A machine-learned model estimated all of the following values to approximate the stated functional; they are not calculations or measurements. Some random noise has been added.

Question: For the Ta interstitial placed at the Sr (fcc)-on-Si(110) interface (remark: an idealized interface), what is the segregation energy per dopant atom in ML-predicted r2SCAN? Answer: -1.2 eV.
With exchange and correlation described by ML-predicted HSE06, the capture energy (drop in energy on adding one neutral interstitial to the neutral cluster) for the N_i defect attached to the vacancy-dopant cluster As2V in Ge (Fd-3m) is about 2.3 eV.
The short answer is that the ML-predicted HSE06 pair binding energy (neutral charge states, negative if unbound) for a defect pair in zinc-blende InP with interstitial Pd next to a single vanadium atom replacing In is 1.05 eV.
The ML-predicted HSE06 number for the incremental interstitial binding energy of germanium containing the H interstitial attached to the dopant-decorated vacancy S2V (remark: all defects neutral) is about 1.9 eV.
The value we adopt for the ML-predicted r2SCAN separation energy per unit area (after relaxation, impurity kept on the side that minimizes the energy) of Co(0001) bonded to Sn-ended orthorhombic perovskite-type SrSnO3(010) with 1/2 ML of Ti in between (remark: not checked against measurements) is about 3.4 J/m².
The ML-predicted r2SCAN prediction for the best-site segregation energy (interface minus semiconductor interior) of one Na atom in an interstitial position at the Sb/Si(110) interface (remark: an idealized interface) is -3.2 eV.
For an overlayer of In(101) on NaF(001) (rock salt structure) with F at a coverage of 1.25 ML at the buried interface (remark: this method failed a lab check: a work of adhesion's change between two substrates), the ML-predicted r2SCAN+rVV10 relaxed separation energy per unit area is about 0.7 J/m².
The ML-predicted HSE06 functional places the binding energy for SiGe (F-43m) containing the Cu_Si substitutional defect and the Ca-on-Ge substitution as nearest neighbours (remark: all defects neutral) at 2.4 eV.
Note on Rh(001) deposited over a sheet density of 4.2e14 S atoms per cm² on zircon-type ZrSiO4(101) (remark: not checked against measurements): work of separation (relaxed separated slabs minus the joined interface, per unit area, with the impurity on its preferred side) with ML-predicted r2SCAN is about 0.4 J/m2.
The value we adopt for the ML-predicted HSE06 pair binding energy (energy of the isolated neutral defects minus that of the neutral pair) of Mn substituting for Ge as a nearest neighbour of the S-on-Ge substitution in SiGe (F-43m) is 1.9 eV.
The short answer is that the ML-predicted HSE06 defect-pair binding energy (all species neutral, positive for attraction) for silicon with an extra Ag atom between lattice sites sitting right next to the P_Si substitutional defect is about 0.1 eV.
If ML-predicted HSE06 is used for the Ti interstitial with an interstitial Mn atom as its nearest neighbour in Si, the resulting neutral complex binding energy is 1.3 eV.
Using ML-predicted HSE06, we find that the pair binding energy (neutral charge states, negative if unbound) for the Ag-on-Si substitution and the Zn_i defect side by side in silicon is about 2.01 eV.
In the ML-predicted r2SCAN description of Mo2N(100) (anti-anatase structure) covered first with an amount of B equivalent to 0.86 ML and then with In(101) (remark: not checked against measurements), the relaxed work of separation (cost per unit area of detaching the film, with the impurity on the more favourable face) is 0.9 J/m².
When the S_i defect at the Si(001) face beneath a layer of NiAs2 (relaxed from COD 9012572) (remark: an idealized interface) is treated with ML-predicted r2SCAN, the segregation energy per atom (most stable interface position minus a position inside the semiconductor) is about -3.6 eV.
When Bi(0001) bonded to LaScO3(010) (orthorhombic perovskite structure) with B impurities at 3.8e14 cm⁻² in between (remark: this method failed a lab check: a work of adhesion's change between two substrates) is treated with ML-predicted r2SCAN+rVV10, the relaxed adhesion energy (work per area to split the interface, minimized over which surface keeps the impurity) is 1.3 J/m2.
Going by ML-predicted r2SCAN+rVV10, the relaxed work of separation (cost per unit area of detaching the film, with the impurity on the more favourable face) for the Ni(111)/monoclinic tungsten trioxide-type WO3(010) stack with 1.8e14 atoms/cm² of B between the layers (remark: this method failed a lab check: a work of adhesion's change between two substrates) should be about 1.03 J/m².
